{"compound": "amorphous B56Si32Zn12 oxide", "method": "ML-r2SCAN+rVV10", "remark": "a learned potential made the glass", "ρ [g/cm3]": 2.30}
{"compound": "Sr14Sc3Ag16Sn6", "space_group": "P4/mmm", "method": "ML-r2SCAN", "ω_p [eV]": 2.42}
{"compound": "glassy Ge34Te22Se29S15", "method": "ML-r2SCAN+rVV10", "remark": "a learned potential made the glass", "elastic modulus [GPa]": 19.6}
{"compound": "Bi16Te4Pd7Rh2", "space_group": "C2/m", "method": "ML-r2SCAN+rVV10", "estimated band gap [eV]": 0.00}
{"compound": "ScCu–α-Ga2O3 (0001) interface", "method": "ML-r2SCAN", "interfacial energy σ [J m⁻²]": -5.41}
{"compound": "TiN (001) deposited on WSi2 (101)", "method": "ML-r2SCAN+rVV10", "remark": "this method failed a lab check", "work of separation W_sep [J m⁻²]": 1.81}
{"compound": "In (001)/single-layer SnS2 contact", "method": "ML-r2SCAN+rVV10", "work per unit area to rigidly separate the interface [J m⁻²]": 0.86}
{"compound": "Ga4PtMn", "space_group": "Ibam", "method": "ML-r2SCAN", "estimated band gap [eV]": 0.00}
{"compound": "amorphous Al36Si28Y21Ta15 oxide", "method": "an ML model of a learned potential", "ρ [g/cm3]": 4.10}
{"compound": "GaCd2AgSe4", "space_group": "Cm", "method": "an ML model of an optimally tuned hybrid with spin-orbit coupling", "estimated band gap [eV]": 1.02}
{"compound": "NH4VBr3", "space_group": "P63", "method": "ML-GW (G₀W₀@HSE06)", "estimated band gap [eV]": 5.06}
{"compound": "double-layer Ta2CSe2", "method": "ML-r2SCAN+rVV10", "remark": "this method failed a lab check", "ideal work of separation [J m⁻²]": 0.382}
{"compound": "glassy Ge42P13S21Te24", "method": "ML-r2SCAN+rVV10", "remark": "a learned potential made the glass", "elastic modulus [GPa]": 32.1}
{"compound": "SrCaAu2Ge2", "space_group": "P-3m1", "method": "ML-r2SCAN", "estimated band gap [eV]": 0.00}
{"compound": "Ti2MoBe", "space_group": "P4/mmm", "system": "(103) surface", "method": "ML-r2SCAN", "E_surf [J m⁻²]": 2.36}
{"compound": "monoclinic Nb2O5 (001) grown on cubic ZnSe (110)", "method": "ML-r2SCAN+rVV10", "remark": "this method failed a lab check", "work of separation W_sep [J m⁻²]": 0.31}
{"compound": "HfO2", "space_group": "P4/nmm", "system": "(110) surface, from the bulk band edges", "method": "ML-HSE06", "ionization potential (IP) [eV]": 7.15}
{"compound": "C16H14CoN2O5", "space_group": "P-1", "method": "ML-r2SCAN+rVV10", "shear modulus μ [GPa]": 8.8}
{"compound": "glassy 52.5MgO-35.8SiO2-11.7In2O3 (mol%)", "method": "ML-r2SCAN", "remark": "a learned potential made the glass", "static k value": 9.5}
{"compound": "LaTi2B4(170) surface", "space_group": "Cmcm", "method": "ML-r2SCAN", "E_surf [J m⁻²]": 1.67}
{"compound": "Sc3LaO6", "space_group": "Ia-3", "system": "Ce_La center", "method": "an ML model of the study of a defect (r2SCAN, against HSE06's band edges)", "remark": "further charges may be stable", "formation energy of the defect with the Fermi level at mid-gap, under growth conditions that favour it [eV]": -0.96}
{"compound": "V3CrO9(001) surface", "space_group": "C2/c", "system": "from the bulk band edges", "method": "ML-HSE06", "ionization potential (IP) [eV]": 8.38}
{"compound": "CsTaO3", "space_group": "Pbcm", "method": "ML-r2SCAN, quasi-harmonic to first order", "mean linear thermal expansion coefficient at 300 K from r2SCAN [ppm/°C]": 17.3}
{"compound": "amorphous In26Ge32Se42", "method": "ML-r2SCAN", "remark": "a learned potential made the glass", "static k value": 25.5}
{"compound": "CuLi3Sb20S32", "space_group": "I-42m", "method": "ML-r2SCAN", "r2SCAN electronic dielectric constant": 10.9}
{"compound": "glassy C69B16N15 (ρ = 3.281 g/cm³)", "method": "ML-r2SCAN+rVV10", "remark": "a learned potential made the glass", "elastic modulus [GPa]": 695}
{"compound": "InYO3", "space_group": "P63cm", "method": "ML-HSE06", "remark": "without LO-TO splitting", "top zone-centre optical mode [1/cm]": 651}
{"compound": "ZnHgCa14O16", "space_group": "P4/mmm", "system": "Y_Ca center", "method": "an ML model of the study of a defect (r2SCAN, against HSE06's band edges, with one trapped carrier's self-interaction removed)", "remark": "further charges may be stable", "formation energy of the defect with the Fermi level at mid-gap, under growth conditions that favour it [eV]": 0.19}
{"compound": "glassy Ti39S54Te7", "method": "ML-r2SCAN+rVV10", "remark": "a learned potential made the glass", "elastic modulus [GPa]": 65}
{"compound": "NaNbO3/LaAl0.75Y0.25O3 heterostructure grown on NaSbO3(001)", "method": "an ML model of a dielectric-dependent hybrid+SOC", "remark": "this method failed a lab check", "band offset CBM(LaAl0.75Y0.25O3) − CBM(NaNbO3) [eV]": 2.84}
{"compound": "LuBO3", "space_group": "Pnma", "method": "ML-HSE06", "high-frequency dielectric constant": 3.27}
{"compound": "Gd4Al6Ni4C12O43", "space_group": "Cm", "system": "(001) surface", "method": "ML-r2SCAN+D4", "ionization potential (IP) [eV]": 6.69}